According to ML-r2SCAN, PtIn2 on top of AlGaSb2(001) has an interface energy of 0.59 J/m².

According to ML-r2SCAN, CoSi on top of Ga2AsP(001) has an interface energy of 1.85 J/m².

At the ML-r2SCAN level, NbS on top of β-Ga2O3(001) shows an interface energy of 0.23 J/m².

At the ML-r2SCAN level, Mo2C on top of Si(110) shows an interface energy of 1.17 J/m².

According to ML-r2SCAN, ScCu on top of Ga2AsP(001) has an interface energy of -1.09 J/m².

At the ML-r2SCAN level, Ti2In5 on top of AlGaN2(000-1) shows an interface energy of 0.75 J/m².

At the ML-r2SCAN level, Ru2Si on top of AlGaAs2(001) shows an interface energy of 1.13 J/m².

At the ML-r2SCAN level, Mo3Si on top of O-terminated diamond(100) shows an interface energy of -1.48 J/m².

At the ML-r2SCAN level, Sc3RuC4 on top of CdSe(10-10) shows an interface energy of -0.91 J/m².

According to ML-r2SCAN, Ho on top of AlGaN2(10-10) has an interface energy of -2.38 J/m².

According to ML-r2SCAN, YB2 on top of InP(110) has an interface energy of 0.25 J/m².

At the ML-r2SCAN level, PdSn on top of F-terminated diamond(111) shows an interface energy of -4.68 J/m².

According to ML-r2SCAN, RhAs on top of Si(111) has an interface energy of -0.03 J/m².

At the ML-r2SCAN level, ZrGa on top of AlP(110) shows an interface energy of 0.26 J/m².

According to ML-r2SCAN, Er5Ga3 on top of SiGe(100) has an interface energy of -0.65 J/m².

According to ML-r2SCAN, NiAl on top of AlP(001) has an interface energy of 1.38 J/m².

At the ML-r2SCAN level, ErSi on top of CdZnTe2(001) shows an interface energy of -0.12 J/m².

According to ML-r2SCAN, Y2C on top of AlAs(001) has an interface energy of -1.05 J/m².

At the ML-r2SCAN level, VRh3 on Ga2AsP(001) shows an interface energy of 0.30 J/m².

At the ML-r2SCAN level, TaPt2 on top of Si(100) shows an interface energy of 0.23 J/m².

At the ML-r2SCAN level, Ta2Ni on top of Ge(111) shows an interface energy of 0.62 J/m².

According to ML-r2SCAN, Pd2Ge on AlAs(001) has an interface energy of 0.86 J/m².

According to ML-r2SCAN, WSi2 on top of InAlAs2(110) has an interface energy of 1.96 J/m².

At the ML-r2SCAN level, HfNi2Ga on top of 6H-SiC(0001) shows an interface energy of 1.46 J/m².

At the ML-r2SCAN level, TiAl on top of Si(100), with interfacial B shows an interface energy of 0.45 J/m².

According to ML-r2SCAN, Au3Cu on top of AlGaAs2(110) has an interface energy of 0.63 J/m².

At the ML-r2SCAN level, Pd5In3 on top of α-Ga2O3(0001) shows an interface energy of 1.47 J/m².

According to ML-r2SCAN, Mo2B on top of 3C-SiC(100) has an interface energy of 2.41 J/m².

According to ML-r2SCAN, HfOs on top of ZnO(10-10) has an interface energy of -1.11 J/m².

According to ML-r2SCAN, PdCu on top of AlGaN2(0001) has an interface energy of 1.34 J/m².

At the ML-r2SCAN level, Ho on AlN(0001) shows an interface energy of 0.05 J/m².

According to ML-r2SCAN, Hf3Rh5 on top of Ge(100) has an interface energy of 0.76 J/m².